Estimated by a model fitted to DFT

| formula | space group | case | method | remark | result |
|---|---|---|---|---|---|
| zinc-blende GaP | F-43m | C on P's site next to In on Ga's site | ML-predicted hybrid DFT (HSE06) | - | binding energy (positive if they attract) (C_P(-1) + In_Ga(0) → C_P–In_Ga(-1)) 0.09 eV |
| 4H-silicon carbide | - | interstitial Cr diffusion, charge state +3 | surrogate DFT (r2SCAN) | - | migration barrier 3.07 eV |
| monoclinic ZrO2 | P21/c | Hf on Zr's site next to Sn on Zr's site | ML-hybrid DFT (HSE06) | shallow levels aren't counted | transition level above valence band (0/-2) 4.18 eV |
| 2H-tungsten disulphide | - | Nb–Hf defect pair (Nb(W)–Hf(W)) | ML-estimated hybrid DFT (HSE06) | - | binding energy (positive if they attract) (Hf_W(-1) + Nb_W(-1) → Hf_W–Nb_W(-2)) -0.53 eV |
| wurtzite BeO | P63mc | Cu on Be's site next to Li on Be's site | ML-hybrid DFT (HSE06) | - | binding energy (positive if they attract) (Cu_Be(0) + Li_Be(-1) → Cu_Be–Li_Be(-1)) 0.17 eV |
| low quartz (silicon dioxide) | - | Zr–Zn defect pair (Zr(Si)–Zn(Si)) | estimated hybrid DFT (HSE06) | - | binding energy (positive if they attract) (Zn_Si(-2) + Zr_Si(0) → Zn_Si–Zr_Si(-2)) 0.04 eV |
| beta-silicon nitride | P6_3/m, no. 176 | Y–C defect pair (Y(Si)–C(N)) | ML-predicted hybrid DFT (HSE06) | - | binding energy (positive if they attract) (Fermi level at mid-gap) -1.02 eV |
| zinc-blende SiGe | F-43m | Sr on Si's site next to a vacancy of Si, an ordered alloy | estimated hybrid DFT (HSE06) | - | binding energy (positive if they attract) (Sr_Si(-1) + v_Si(-1) → Sr_Si–v_Si(-2)) 1.2 eV |
| zinc-blende ZnSe | - | Zr–Re defect pair (Zr(Zn)–Re(Zn)) | surrogate hybrid DFT (HSE06) | - | binding energy (positive if they attract) (Re_Zn(+1) + Zr_Zn(+2) → Re_Zn–Zr_Zn(+3)) -0.48 eV |
| wurtzite gallium(III) nitride | P6_3mc, no. 186 | Cr–Re defect pair (Cr(i)–Re(Ga)) | ML-hybrid DFT (HSE06) | - | binding energy (positive if they attract) (between neutral defects) 1.65 eV |
| alpha-quartz germanium oxide | P3_121, no. 152 | Zn–Hf defect pair (Zn(Ge)–Hf(Ge)) | ML-predicted hybrid DFT (HSE06) | shallow levels aren't counted | transition level above valence band (+1/0) 0.66 eV |
| h-BN | P63/mmc | Mg on B's site next to interstitial C | ML-predicted hybrid DFT (HSE06) | shallow levels aren't counted | transition level above valence band (-2/-3) 5.09 eV |
| monoclinic hafnium dioxide | - | N–Ca defect pair (N(i)–Ca(Hf)) | surrogate hybrid DFT (HSE06) | shallow levels aren't counted | transition level above valence band (+3/+1) 0.55 eV |
| bixbyite In2O3 | Ia-3 | Hf on In's site next to P on O's site | ML-estimated hybrid DFT (HSE06) | - | binding energy (positive if they attract) (Fermi level at the conduction band's bottom) 0.28 eV |
| θ-Al2O3 | C2/m | C on O's site next to Nb on Al's site | ML-predicted hybrid DFT (HSE06) | shallow levels aren't counted | transition level above valence band (+4/+2) 1.3 eV |
| zinc-blende gallium(III) arsenide | F-43m, no. 216 | Ca–B defect pair (Ca(Ga)–B(Ga)) | ML-estimated hybrid DFT (HSE06) | - | binding energy (positive if they attract) (B_Ga(0) + Ca_Ga(-1) → B_Ga–Ca_Ga(-1)) 0.22 eV |
| c-silicon | - | vanadium interstitial adjacent to substitutional Sc | estimated hybrid DFT (HSE06) | - | binding energy (positive if they attract) (Sc_Si(0) + vanadium_i(+2) → Sc_Si–vanadium_i(+2)) 1.17 eV |
| rutile titania | - | P–Hf defect pair (P(Ti)–Hf(Ti)) | estimated hybrid DFT (HSE06) | shallow levels aren't counted | transition level above valence band (+1/-1) 3.02 eV |
| InGaZnO4 | P2/m | Ag on Ga's site next to W on In's site, an ordered alloy | ML-predicted hybrid DFT (HSE06) | shallow levels aren't counted | transition level below conduction band (+1/0) 0.33 eV |
| zinc-blende indium(III) phosphide | F-43m, no. 216 | B–As defect pair (B(In)–As(In)) | surrogate hybrid DFT (HSE06) | - | binding energy (positive if they attract) (between neutral defects) 0.13 eV |
| 2H-tungsten diselenide | - | Na–Mo defect pair (Na(i)–Mo(W)) | ML-hybrid DFT (HSE06) | - | binding energy (positive if they attract) (Mo_W(0) + Na_i(+1) → Mo_W–Na_i(+1)) -0.09 eV |
| rhombohedral perovskite lanthanum aluminum oxide | - | Sc–N defect pair (Sc(La)–N(O)) | surrogate hybrid DFT (HSE06) | - | binding energy (positive if they attract) (between neutral defects) 0.17 eV |
| HfSiO4 | I41/amd | Cd on Hf's site next to Re on Si's site | estimated hybrid DFT (HSE06) | - | binding energy (positive if they attract) (Cd_Hf(-2) + Re_Si(0) → Cd_Hf–Re_Si(-2)) 0.35 eV |
| cubic boron arsenide | - | N–I defect pair (N(As)–I(As)) | ML-estimated hybrid DFT (HSE06) | - | binding energy (positive if they attract) (I_As(+2) + N_As(-1) → I_As–N_As(+1)) 1.2 eV |
| B4 zinc(II) oxide | - | vacancy–La defect pair (v(Zn)–La(Zn)) | ML-predicted hybrid DFT (HSE06) | - | binding energy (positive if they attract) (La_Zn(+1) + v_Zn(0) → La_Zn–v_Zn(+1)) 0.87 eV |
| hexagonal lanthanum(III) oxide | - | interstitial Sr diffusion, charge state +2 | estimated hybrid DFT (HSE06) | - | migration barrier 1.39 eV |
| wurtzite aluminum nitride | P6_3mc, no. 186 | Ni–Cl defect pair (Ni(i)–Cl(i)) | ML-hybrid DFT (HSE06) | - | binding energy (positive if they attract) (Fermi level at mid-gap) 0.73 eV |
| cubic scandium(III) oxide | - | Cl–Mn defect pair (Cl(i)–Mn(Sc)) | estimated hybrid DFT (HSE06) | shallow levels aren't counted | transition level above valence band (+3/+2) 0.33 eV |
| diamond-cubic carbon | - | interstitial Re diffusion, charge state +1 | surrogate DFT (r2SCAN) | - | migration barrier 4 eV |